Crystal; Space group; Case; Functional; Result
ZnAu2O4; I41/a; -; ML-r2SCAN meta-GGA; electron mass (in the ab plane) 2.3 m_e
MnZrSe3; R3c; -; ML-r²SCAN+rVV10; hydrostatic bulk modulus 72 GPa
Sc5PtAu4; P4/mmm; -; ML-r2SCAN meta-GGA; transverse sound speed 2.0 km/s
CuNpS2; R-3m; -; ML-r²SCAN+rVV10 shifted to the HSE06 gap; direct absorption at 589 nm 13 per μm
CaAcGa3OS6; P21; -; ML-r2SCAN meta-GGA; largest shear thickness coupling k2 1 %
Zr2Sb3Se; P4mm; -; ML-r2SCAN meta-GGA; elastic constant (C11) 158 GPa
Rb3NaP2O5; Cm; -; ML-r²SCAN + SOC; r2SCAN gap with the coupling 3.4 eV
Ba6ScSi2; Immm; -; ML-r2SCAN meta-GGA; states at the Fermi level 0.51 per eV per atom
Zn3Ga4Hg3Te12; P21; at 300 K; ML-r²SCAN+rVV10; lattice thermal conductivity in 100 nm grains 0.7 W/(m K)
Y6Pd13Al4; Im-3m; -; ML-r2SCAN meta-GGA; plasmonic quality −ε1/ε2 at 633 nm 0.3
AlMo2(BO3)3; P321; -; ML-r²SCAN+U and PBEsol+U; largest harvesting figure 0.6 GPa
Y3Zn3Ir5Pt3W; I4/mmm; -; ML-r2SCAN meta-GGA; absorption of a small sphere in water (400 to 700 nm) 11 μm²/μm³